Estimated by a model fitted to DFT

tetragonal CoSn₂(110) with a cubic ZrB₁₂(111) overlayer
functional: estimated r2SCAN+rVV10
work of separation: 2.9 J/m²

tetragonal BiOBr(001) with an orthorhombic CoB(210) overlayer
functional: estimated r2SCAN+rVV10
remark: this method failed a lab check: work of separation
work of separation: 0.46 J/m²

tetragonal PdHg(111) with a L12 ThRh₃(110) overlayer
functional: estimated r2SCAN+rVV10
work of separation: 3.18 J/m²

film of Ta(110) on bixbyite-type Y₂O₃(110)
functional: estimated r2SCAN+rVV10
remark: this method failed a lab check: a work of adhesion's change between two substrates
work of separation: 1.82 J/m²

rhombohedral LiRhO₂(101̄4) with an orthorhombic Ba₂In₂O₅(100) overlayer
functional: estimated r2SCAN+rVV10
work of separation: 1.86 J/m²

body-centered cubic V(100) with a hexagonal SrAg₅(101̄0) overlayer
functional: estimated r2SCAN+rVV10
work of separation: 2.48 J/m²

Fm-3m Al(100) on Fddd TiGe2(111)
functional: estimated r2SCAN+rVV10
work of separation: 1.73 J/m²

rhombohedral KHoS₂(101̄4) with a triclinic Nb₂Se₉(001) overlayer
functional: estimated r2SCAN+rVV10
work of separation: 0.38 J/m²

film of Cu(001) on rock salt-type ScN(001)
functional: estimated r2SCAN+rVV10
remark: this method failed its lab check
work of separation: 1.58 J/m²

P63/mmc LiO(11-20) on Pm-3m PbTiO3(100)
functional: estimated r2SCAN+rVV10
work of separation: 1.52 J/m²

orthorhombic CuSe₂(101) with an orthorhombic Ta₅B₆(010) overlayer
functional: estimated r2SCAN+rVV10
work of separation: 2.26 J/m²

R-3m LiCoO2(10-14) on P42/nmc HfO2(001)
functional: estimated r2SCAN+rVV10
work of separation: 1.07 J/m²

Pnma IrGe(001) on Fm-3m MgS(100)
functional: estimated r2SCAN+rVV10
remark: this method failed a lab check: work of separation
work of separation: 0.72 J/m²

orthorhombic Ba₃P₄(110) with a tetragonal Sn(100) overlayer
functional: estimated r2SCAN+rVV10
remark: this method failed a lab check: work of separation
work of separation: 0.71 J/m²

tetragonal BiOBr(001) with a tetragonal CuInSe₂(101) overlayer
functional: estimated r2SCAN+rVV10
work of separation: 0.15 J/m²

tetragonal BaHI(001) with an orthorhombic MoGe₂(101) overlayer
functional: estimated r2SCAN+rVV10
remark: this method failed a lab check: work of separation
work of separation: 0.49 J/m²